Rough figures, taken from calculations and perturbed at random

HfO₂ (space group #29), fluorine on the oxygen site paired with the hafnium vacancy by approximate HSE06 (remark: F_O–v_Hf(+1) can rearrange into a lower defect; the host may rearrange around F_O–v_Hf(+1); the host may rearrange around F_O–v_Hf(0); F_O–v_Hf can rearrange into a lower defect) → (0/1+) defect level above the top of the valence band 1.09 eV
rutile TiO₂, gallium on the titanium site paired with the oxygen vacancy by approximate HSE06 (remark: sensitive to the host's soft mode) → (1+/2+) defect level above the top of the valence band 0.08 eV